Machine-learning estimates, not calculations

## CsCl-type YbIn(100)/hexagonal VB2(10-12)
ML-predicted r2SCAN+rVV10 results
work of separation: 3.01 J/m²

## cubic ScSe(100)/cubic Sr3SnO(100)
ML-predicted r2SCAN+rVV10 results
work of separation: 0.8 J/m²

## trigonal PtSe2(0001)/tetragonal AgGaS2(110)
ML-predicted r2SCAN+rVV10 results
remark: this method failed a lab check: work of separation
work of separation: 0.28 J/m²

## Mg(0001)/Li2CO3(001) (zabuyelite structure) interface
ML-predicted r2SCAN+rVV10 results
remark: this method failed a lab check: a work of adhesion's change between two substrates
work of separation: 0.3 J/m²

## hexagonal Be(0001)/tetragonal Ta2B(001)
ML-predicted r2SCAN+rVV10 results
work of separation: 4.27 J/m²

## hexagonal Hf(0001)/trigonal B2O3(01-11)
ML-predicted r2SCAN+rVV10 results
remark: this method failed a lab check: work of separation
work of separation: 1.2 J/m²

## α-W(110)/orthorhombic Cu3Sn(001)
ML-predicted r2SCAN+rVV10 results
work of separation: 3.35 J/m²

## half-Heusler LiAlSi(100)/tetragonal BaTiO3(100)
ML-predicted r2SCAN+rVV10 results
work of separation: 2.19 J/m²

## trigonal Er2O2Se(01-11)/α-Bi2Ti4O11(100)
ML-predicted r2SCAN+rVV10 results
work of separation: 0.52 J/m²

## Be(0001)/Nb2C(01−11) (anti-CdI2 structure) interface
ML-predicted r2SCAN+rVV10 results
remark: this method has passed no lab check, and failed one on pairs that react
work of separation: 3.62 J/m²

## orthorhombic LaRh(010)/orthorhombic Au2O3(110)
ML-predicted r2SCAN+rVV10 results
remark: this method failed a lab check: work of separation
work of separation: 5.61 J/m²

## WC-type MoP(10-11)/hexagonal Tc(0001)
ML-predicted r2SCAN+rVV10 results
work of separation: 4.44 J/m²

## tetragonal Zr3Te(110)/β-W(110)
ML-predicted r2SCAN+rVV10 results
work of separation: 5.05 J/m²

## Mg(0001)/Mo-terminated Mo3Si(001) (A15 structure) interface
ML-predicted r2SCAN+rVV10 results
remark: this method has passed no lab check, and failed one on pairs that react
work of separation: 2.23 J/m²

## P63/mmc Zr(0001) on I41/amd HfSiO4(101)
ML-predicted r2SCAN+rVV10 results
remark: this method failed a lab check: work of separation
work of separation: 2.02 J/m²

## bcc Li(110)/oP10-CrB4(100)
ML-predicted r2SCAN+rVV10 results
work of separation: 3.62 J/m²

## C15 LuIr2(110)/TaN(11-20) (P-62m)
ML-predicted r2SCAN+rVV10 results
work of separation: 3.04 J/m²

## P3121 IrGe4(10-10) on Pm-3m LaMg(100)
ML-predicted r2SCAN+rVV10 results
work of separation: 2.9 J/m²

## P63/m Si3N4(10-10) on F-43m YPtSb(110)
ML-predicted r2SCAN+rVV10 results
work of separation: 2 J/m²

## cubic LaMg(100)/cubic HfRu(100)
ML-predicted r2SCAN+rVV10 results
work of separation: 3.75 J/m²

## P4/mbm Mo3B2(100) on P31c Ge3N4(10-10)
ML-predicted r2SCAN+rVV10 results
remark: this method failed a lab check: work of separation
work of separation: 3.48 J/m²

## Zn(0001) on K-ended KMgF3(001) (cubic perovskite structure)
ML-predicted r2SCAN+rVV10 results
remark: this method failed a lab check: a work of adhesion's change between two substrates
work of separation: 0.24 J/m²

## orthorhombic PtSi(011)/orthorhombic BaSiO3(001)
ML-predicted r2SCAN+rVV10 results
remark: this method failed a lab check: work of separation
work of separation: 1.45 J/m²

## cubic Ir(111)/hexagonal V2AlC(0001)
ML-predicted r2SCAN+rVV10 results
work of separation: 6.61 J/m²

## Fm-3m Ar(100) on R-3c Al2O3(11-23)
ML-predicted r2SCAN+rVV10 results
work of separation: 0.19 J/m²

## cubic Li2Se(111)/orthorhombic Rb2PtS2(011)
ML-predicted r2SCAN+rVV10 results
work of separation: 0.38 J/m²

## TiSi2(010) (Cmcm)/cubic Li3Sb(100)
ML-predicted r2SCAN+rVV10 results
remark: this method failed a lab check: work of separation
work of separation: 1.4 J/m²

## hexagonal Ho(0001)/hexagonal YGa2(0001)
ML-predicted r2SCAN+rVV10 results
work of separation: 2.92 J/m²

## hexagonal SrPd5(10-10)/NaCl-type ThGe(100)
ML-predicted r2SCAN+rVV10 results
work of separation: 3.25 J/m²

## cubic BaSnO3(100)/trigonal SrZn2P2(10-11)
ML-predicted r2SCAN+rVV10 results
work of separation: 1.43 J/m²

## cubic LaRh2(100)/cubic AuZn(111)
ML-predicted r2SCAN+rVV10 results
work of separation: 2.98 J/m²

## tetragonal ZrH2(112)/tetragonal Tb2O2Te(103)
ML-predicted r2SCAN+rVV10 results
remark: this method failed a lab check: work of separation
work of separation: 1.54 J/m²